Approximate values from a learned model for known or invented materials.

an ML model of the study of adsorption in HSE06 (starting from r²SCAN's structures) run on V4GaAl4 [I4/mmm, no. 139], (101)-oriented surface finished: adsorption energy of CO by HSE06 = -2.24 eV
ML-RPBE run on Mg3Rh4Cd [R-3m, no. 166], (0001)-oriented surface finished: adsorption energy of H by RPBE = -0.63 eV
ML-RPBE run on Hg3O(NO3)N [P3m1, no. 156], (11-20)-oriented surface finished: adsorption energy of S by RPBE = 0.66 eV
an ML model of the study of adsorption in HSE06+D4 (starting from r²SCAN's structures) run on InPd3 [P63/mmc, no. 194], (0001)-oriented surface finished: adsorption energy of CO by HSE06+D4 = -1.87 eV